Formula, Space group, Functional, Vibrational Helmholtz energy A_vib at 50 K [meV per atom]
Ba3Cd3Co4I2Cl2O8, I4/mmm, ML-r2SCAN+U, 39
RaF₃, Pmmn, ML-r2SCAN, 31
Ag4TeSe, Amm2, ML-r2SCAN, 13
Sc₂Cu₃Si₂Pt₇, R3̄m, ML-r2SCAN, 29
CaSb5O12, R-3m, ML-r2SCAN, 66
Rb₃CuF₈, R3̄m, ML-r2SCAN, 42
Sc₂CoGe₂, C2/m, ML-r2SCAN, 35
LaCoIn₅, P4/mmm, ML-r2SCAN, 19
AcPd₂Si₂, I4/mmm, ML-r2SCAN, 30
Mg5Ag2Sb4, P-42m, ML-r2SCAN+rVV10, 26
Na₂PaIrO₆, P1̄, ML-r2SCAN, 57
LaBiSnS5, Pbam, ML-r2SCAN+rVV10, 32
BaSb, P-62m, ML-r2SCAN+rVV10, 14
BaTl₂B₂O₅, P2/m, ML-r2SCAN, 77
CaFe2SnO6, P4322, ML-r2SCAN, 66
Dy₃GaC, Pm3̄m, ML-r2SCAN, 31
GeTe, Cmc21, ML-r2SCAN+rVV10, 20
Ca₂BiTaO₆, P2₁/m, ML-r2SCAN, 56
Rb₂Cu₃Se₄, Fmmm, ML-r2SCAN, 21
SrAg₂SiSe₄, I222, ML-r2SCAN+rVV10, 25
Mn3GaZrSe8, R3m, ML-r2SCAN, 25
YBiMg₂O₆, R3, ML-r2SCAN, 65
Zn₂FeSbO₆, R3, ML-r2SCAN, 65
K₃Pa₂UN₆, C2/m, ML-r2SCAN, 49
Mn₃AlVS₈, R3m, ML-r2SCAN, 42
Sc₂CoSi₂, C2/m, ML-r2SCAN, 46
Mg₅OS₄, I4, ML-r2SCAN+rVV10, 48
La₆AsSe₂S₄N, C2/m, ML-r2SCAN, 30
Na₂Cu₂O₃, I4₁/amd, ML-r2SCAN, 55
K₂SrO₂, Ibam, ML-r2SCAN, 34
GaAl4P5, Imm2, ML-r2SCAN, 55
K₄ZnAs₂, R3̄m, ML-r2SCAN+rVV10, 19